Estimates, from a fitted model

Table. ML-estimated bulk modulus K [gigapascals].
Ag2CaO6Pd2: 120
NaBr(ZrO3)2: 90
GaNO3 [Pm-3m]: 56
Ge4H2O12Sr3: 79
KGa3S5: 27
CaS6: 20
YbIr3: 220
Fe2Ge9Sr: 80
CrSe2Si2: 49
FePt2Sn: 190
B2Mo2O9: 28
CLa2O5: 110
B2Ni2TiY: 160
gallium monoxide (GaO): 100
AlC2KN2: 29
La2O: 62
GeAsS: 24
SnSi1.98Al0.02: 73
RuSm: 100
LiS2: 35
Ba8Cu8.7Ge37.3: 61
N2Ru: 340
YSi2Nb2: 130
Bi6CsNdO21P4: 70